Machine-learning estimates, not calculations

Q: What does ML-r2SCAN+rVV10 give for Cd(0001) on Ti-ended Ti3SiC2(0001) (312 MAX structure) (remark: this method has passed no lab check, and failed one on pairs that react)?
A: The work of separation is 3.06 J/m².

Task: estimate the ML-r2SCAN+rVV10 result for F-43m ErAuSn(110) on Fm-3m CaF2(110).
Answer: work of separation 0.96 J/m²

Q: What does ML-r2SCAN+rVV10 give for I4/mcm CsN3(112) covered by P-3m1 Ti2O(10-10) (remark: this method failed a lab check: work of separation)?
A: The work of separation is 1.46 J/m².

Q: What does ML-r2SCAN+rVV10 give for P6/mmm TaB2(10-12) on I-42d CuGaS2(110) (remark: this method failed a lab check: work of separation)?
A: The work of separation is 2.01 J/m².

Q: What does ML-r2SCAN+rVV10 give for Fm-3m HfC(100) covered by Pm-3m TbHg(100)?
A: The work of separation is 2.4 J/m².

Task: estimate the ML-r2SCAN+rVV10 result for P4/nmm TaMoN(001) covered by Pa-3 PdAs2(100).
Answer: work of separation 1.89 J/m²

Task: estimate the ML-r2SCAN+rVV10 result for Fm-3m ThSe(100) on Pm-3m TiIr3(100).
Answer: work of separation 3.45 J/m²

Task: estimate the ML-r2SCAN+rVV10 result for the LiF(001) (rock salt structure)/Al3Sc(111) interface (remark: this method failed a lab check: a work of adhesion's change between two substrates).
Answer: work of separation 0.43 J/m²

Task: estimate the ML-r2SCAN+rVV10 result for CuAu(101) on PbF2(110) (fluorite structure) (remark: this method failed a lab check: a work of adhesion's change between two substrates).
Answer: work of separation 0.49 J/m²

Q: What does ML-r2SCAN+rVV10 give for Im-3m Ir3Ge7(100) on P-6m2 WC(10-10)?
A: The work of separation is 2.94 J/m².

Task: estimate the ML-r2SCAN+rVV10 result for Pnma SrNbO3(010) covered by Fd-3m YNi2(100).
Answer: work of separation 2.31 J/m²

Q: What does ML-r2SCAN+rVV10 give for P63/mmc Os(10-10) covered by I4/mmm TiAl3(112)?
A: The work of separation is 4.81 J/m².

Task: estimate the ML-r2SCAN+rVV10 result for the VSi2(11−21) (C40 structure)/Ni(001) interface (remark: this method has passed no lab check, and failed one on pairs that react).
Answer: work of separation 4.55 J/m²

Task: estimate the ML-r2SCAN+rVV10 result for I-4 Ni3P(110) on Fm-3m ScSb(100).
Answer: work of separation 1.87 J/m²

Task: estimate the ML-r2SCAN+rVV10 result for Pm-3m AuZn(110) on I-43m Pd16S7(110).
Answer: work of separation 2.67 J/m²

Task: estimate the ML-r2SCAN+rVV10 result for R-3m B(10-11) covered by P63/mmc Ru(10-11) (remark: this method failed a lab check: work of separation).
Answer: work of separation 4.49 J/m²

Task: estimate the ML-r2SCAN+rVV10 result for Fd-3m PrPt2(110) on P63/mmc Mg(0001).
Answer: work of separation 2.5 J/m²

Task: estimate the ML-r2SCAN+rVV10 result for Pnma SrRuO3(100) on P6/mmm HfB2(0001).
Answer: work of separation 4.22 J/m²

Task: estimate the ML-r2SCAN+rVV10 result for P-62m SrAs(10-10) covered by Pm-3m RuAl(110) (remark: this method failed a lab check: work of separation).
Answer: work of separation 2.29 J/m²

Task: estimate the ML-r2SCAN+rVV10 result for I4/mmm In(101) covered by Fm-3m PaAs(100).
Answer: work of separation 1.11 J/m²

Task: estimate the ML-r2SCAN+rVV10 result for Cmcm Nb2B3(010) on Im-3m W(100).
Answer: work of separation 7.62 J/m²

Task: estimate the ML-r2SCAN+rVV10 result for the RhSi(001) (FeSi structure)/Nb(110) interface (remark: this method has passed no lab check, and failed one on pairs that react).
Answer: work of separation 3.86 J/m²

Task: estimate the ML-r2SCAN+rVV10 result for the LaGaO3(120) (orthorhombic perovskite structure)/Be(0001) interface (remark: this method failed a lab check: a work of adhesion's change between two substrates).
Answer: work of separation 1.55 J/m²

Task: estimate the ML-r2SCAN+rVV10 result for P-3m1 La2O2Se(01-11) covered by Amm2 BaTiO3(100).
Answer: work of separation 1.49 J/m²